ML estimates for materials that may not exist.

[ML-r²SCAN] CaLaNi2Si4 (Amm2): reflectance (650 nm) = 45 %
[ML-r2SCAN with HSE06 band edges] BaCuSF (barium copper sulfur fluoride) (P4/nmm), S-site vacancy, in the growth that favours it most (remark: further charges may be stable): formation energy with Fermi level at valence band top (charge +1) = 1.9 eV
[ML-r2SCAN+rVV10] interface between gold (001) and zirconium nitride (001) (remark: this method failed a lab check): contact angle = 34 degrees
[ML-r2SCAN+rVV10] Li3Sc2SbTe3Se3 (P-1): Debye temperature of the mean phonon frequency = 291 K
[ML-r²SCAN] Co2CrGe2 (P4/mbm): daylight through a 10 nm film = 25 %
[ML-r2SCAN+U+rVV10] F2O6Se2Zn (R32): vibrational free energy (100 K) = 68 meV/atom
[ML-r²SCAN] CuPt2Rh (P4/mmm): formation energy with spin-orbit coupling = -0.1 eV/atom
[ML-r²SCAN] As2IrLaRu (I-4m2): colour CIELAB (L*) = 74
[ML-r²SCAN] ScSeSi (Amm2): reflectance (450 nm) = 41 %
[ML-r²SCAN] Al3CuZr2 (Fmmm): interband ε2 (5 eV) = 12
[ML-r2SCAN+rVV10] Pm-3m SrTl(110) on I-42m Zr3GeO8(101): interface dipole = 0.2 eV
[ML-r²SCAN] KNpO2(CO3) (P63/mmc): formation energy with spin-orbit coupling = -2.5 eV/atom